Predictions of a model fitted to DFT for possibly hypothetical materials (not calculations):

[ML-r2SCAN] Cr3F4 (P63/m): effective mass (holes) = 10.6 m₀
[ML-r2SCAN+rVV10] Cu1 K1 Li2 Se2 (I4/mmm, no. 139): effective mass (holes) = 1.11 m₀
[ML-r2SCAN+rVV10] MgCl2·H2O (Pnma, no. 62): effective mass (holes) = 2.76 m₀
[ML-r2SCAN+rVV10] C12H11N5O6S (P-1, no. 2): effective mass (holes) = 9.5 m₀
[ML-r2SCAN+U] As2 Cr4 O9 (P2_1/c, no. 14): effective mass (holes) = 24.2 m₀
[ML-r2SCAN] Fe3 Ga10 S20 Zn2 (Cm, no. 8): effective mass (holes) = 14.1 m₀
[ML-r2SCAN] O12 Sr9 Y2 (P-3m1, no. 164): effective mass (holes) = 2.42 m₀
[ML-r2SCAN] Li1 O6 Re1 Sr2 (C222, no. 21): effective mass (holes) = 3.4 m₀
[ML-r2SCAN+rVV10] C10H18O3 (P-1): effective mass (holes) = 12.5 m₀
[ML-r2SCAN+rVV10] Be2 Ga3 Hg1 Li1 Te8 (I-42m, no. 121): effective mass (holes) = 0.53 m₀
[ML-r2SCAN+rVV10] CuC4ONH7Cl (C2/m): effective mass (holes) = 7.2 m₀
[ML-r2SCAN] B1 F3 O1 Sr1 (P2_1/c, no. 14): effective mass (holes) = 10.1 m₀
[ML-r2SCAN] Cu1 O6 Pd1 Te1 (C2/c, no. 15): effective mass (holes) = 4.2 m₀
[ML-r2SCAN] Ir1 Li4 O5 (I4/m, no. 87): effective mass (holes) = 5.1 m₀
[ML-r2SCAN] Dy2 H4 S1 (R-3m, no. 166): effective mass (holes) = 0.230 m₀
[ML-r2SCAN] CaGa4O7 (Pmn21): effective mass (holes) = 4.8 m₀
[ML-r2SCAN] Na5ScS4 (R-3m): effective mass (holes) = 1.34 m₀
[ML-r2SCAN+U] Cl6 F1 Li4 Mn1 (I-4m2, no. 119): effective mass (holes) = 2.34 m₀
[ML-r2SCAN] Lu2O2Te (I4/mmm): effective mass (holes) = 0.41 m₀
[ML-r2SCAN] Sr5NpN4F2 (Amm2): effective mass (holes) = 4.1 m₀
[ML-r2SCAN] Al1 O6 Ta2 (P4_2/mnm, no. 136): effective mass (holes) = 3.6 m₀
[ML-r2SCAN] Er2 O4 Se1 Si1 (Pbcm, no. 57): effective mass (holes) = 0.95 m₀
[ML-r2SCAN] O7 P2 Ti1 (C2/c, no. 15): effective mass (holes) = 4.8 m₀
[ML-r2SCAN] Sc(BF4)3 (P63/m): effective mass (holes) = 27.1 m₀
[ML-r2SCAN+rVV10] Ca2 Se5 Y2 (P-3m1, no. 164): effective mass (holes) = 0.84 m₀
[ML-r2SCAN] BaSrIn2Se5 (I4/mcm): effective mass (holes) = 0.86 m₀
[ML-r2SCAN] Cs1 K1 S1 Si1 Te2 (P2_12_12, no. 18): effective mass (holes) = 1.78 m₀
[ML-r2SCAN+U+rVV10] Al1 Cl12 Cr1 In2 (C2, no. 5): effective mass (holes) = 7.1 m₀
[ML-r2SCAN] B3 O12 Pa1 Ta2 (Cmc2_1, no. 36): effective mass (holes) = 2.49 m₀
[ML-r2SCAN+rVV10] Lu1 Rb1 Se2 (R-3m, no. 166): effective mass (holes) = 0.65 m₀
[ML-r2SCAN+U+rVV10] F30 Hg9 Pu3 S2 Sb1 (C2, no. 5): effective mass (holes) = 14.2 m₀
[ML-r2SCAN] Ba3 O9 Sc2 Te1 (P6_3mc, no. 186): effective mass (holes) = 2.67 m₀